Properties predicted by machine learning for possibly hypothetical materials.

ML-HSE06 hybrid DFT run on Rb₁₀Mn₃Tl₃Ga₆Sn₁₂ (No. 2) finished: predicted E_gap = 0.4 eV
ML-r2SCAN with HSE06's shift run on glassy Ge–Si–Al–O (13.3 at.% Ge, 11.6 at.% Si, 10.2 at.% Al and 65 at.% O) (remark: a learned potential made the glass; this method failed a lab check) finished: predicted Tauc bandgap Eg = 5.1 eV
ML-DFT (PBEsol) run on LiRu₂Si(1 1 0) surface (No. 225) finished: surface energy σ = 2.0 J/m²
ML-r2SCAN meta-GGA run on CaGe₂Ga₂ (No. 139), neutral missing Ca atom, Ca-rich chemical potentials finished: ΔEf = 2.2 eV
ML-r2SCAN+rVV10 with HSE06 band edges run on tetragonal ZrH₂(101) on top of tetragonal Ag₂BaGeS₄(100), fit 2 (remark: this method failed a lab check) finished: n-SBH = 0.8 eV
ML-r2SCAN meta-GGA run on WCr4Ge (F-43m) finished: G = 104 GPa
ML-r2SCAN+rVV10 run on CsNa2PSe4 (P-421c) finished: electron band mass = 0.6 m_0
ML-r2SCAN+rVV10 with HSE06 band edges run on hexagonal NbN(10-10) on top of cubic ScAuSn(110) (remark: this method failed a lab check) finished: n-SBH = 0.2 eV
ML-r2SCAN, from the Fermi surface run on TiTa₂C (No. 123) finished: mean intraband plasma frequency = 4.4 eV
ML-r2SCAN meta-GGA run on MgCrNOF₆(1 0 0) surface (No. 46) finished: ionization potential (IP) = 7.8 eV
ML-r2SCAN+rVV10 with HSE06 band edges run on LaInTe₃ (No. 36), missing Te atom, at the defect's most favorable μ limit (remark: further charges may be stable) finished: formation energy for EF in the middle of the band gap = 1.6 eV
ML-r2SCAN meta-GGA run on Ac₃SbS₃ (No. 161), neutral missing S atom, S-rich chemical potentials finished: ΔEf = 4.7 eV
an ML model of a learned potential run on glassy Si–Al–O–N (32.6 at.% Si, 5.8 at.% Al, 37 at.% O and 24.6 at.% N) finished: density = 2.7 g/cm3
ML-HSE06 hybrid DFT run on NaCa6Nb(BO3)6 (R-3) finished: predicted E_gap = 4.8 eV
ML-r2SCAN with HSE06 band edges run on SrYF₅ (No. 15), Mg-on-Y substitution (remark: further charges may be stable) finished: (0/−) level relative to the valence band maximum = 2.8 eV
ML-r2SCAN+rVV10 with HSE06 band edges run on I4/mmm Bi2O2Se(103) on Fm-3m PbS(100), fit 3 finished: VBO (Bi₂O₂Se − PbS) = -1.0 eV
ML-GW (G₀W₀@r2SCAN) run on Rb₂WO₄ (No. 164) finished: predicted E_gap = 7.6 eV
ML-r2SCAN meta-GGA run on fcc Al, isolated Au solute atom finished: heat of solution ΔH_sol from the pure element = -0.5 eV
ML-r2SCAN meta-GGA run on ScTa5Nb4CuSn4 (Pmmn) finished: compression modulus = 151 GPa
ML-r2SCANh run on AgLi₂TaTe₄ (No. 111) finished: high-frequency relative permittivity = 4.6
ML-r2SCAN, quasi-harmonic to first order run on YZn11 (Pm-3m) finished: r2SCAN-calculated average linear thermal expansivity at T = 300 K = 18 10⁻⁶/K
ML-r2SCAN meta-GGA run on Zr₂RhP(1 1 1) surface (No. 11) finished: vacuum work function = 3.9 eV
ML-HSE06 with spin–orbit coupling run on interface of In₀.₇₅Ga₀.₂₅As with GaP₀.₇₅Sb₀.₂₅, (001) orientation, at the in-plane lattice constant of GaAs (remark: this method failed a lab check) finished: VBO (In₀.₇₅Ga₀.₂₅As − GaP₀.₇₅Sb₀.₂₅) = 0.2 eV
ML-r2SCAN+rVV10 with HSE06 band edges run on polar orthorhombic hafnia-type ZrO₂(210) covered by Rh(001) finished: n-SBH = 2.5 eV